Estimates for ideal, clean interfaces

{"formula": "tetragonal MnIr(112)/orthorhombic Cu₂GeTe₃(121)", "xc": "surrogate r²SCAN+rVV10", "W_sep [J/m^2]": 2.3}
{"formula": "tetragonal Ta₂Se(001)/cubic YPt₃(100)", "xc": "surrogate r²SCAN+rVV10", "W_sep [J/m^2]": 1.5}
{"formula": "cubic Pd₁₃Te₃(100)/cubic BaSe(100)", "xc": "surrogate r²SCAN+rVV10", "remark": "this method failed a lab check: work of separation", "W_sep [J/m^2]": 1.2}
{"formula": "rhombohedral PdCoO₂(0001)/orthorhombic BaAg₂(011)", "xc": "surrogate r²SCAN+rVV10", "W_sep [J/m^2]": 3}
{"formula": "tetragonal La₂O₂Te(103)/tetragonal CdAs₂(100)", "xc": "surrogate r²SCAN+rVV10", "W_sep [J/m^2]": 0.7}
{"formula": "cubic Ta(100)/orthorhombic FeB(110)", "xc": "surrogate r²SCAN+rVV10", "W_sep [J/m^2]": 4.9}
{"formula": "P42/mnm MoO2(101) on Fdd2 PdF4(100)", "xc": "surrogate r²SCAN+rVV10", "remark": "this method failed a lab check: work of separation", "W_sep [J/m^2]": 3.5}
{"formula": "Pmmn Cu3Al(100) on Pnma Ca2SiO4(100)", "xc": "surrogate r²SCAN+rVV10", "remark": "this method failed a lab check: work of separation", "W_sep [J/m^2]": 0.9}